Surrogate-model predictions

ML-predicted r2SCAN+rVV10 gives the AgMg(110)/TiSi(001) interface (remark: this method has passed no lab check, and failed one on pairs that react) an interfacial work of separation of 1.9 J m⁻².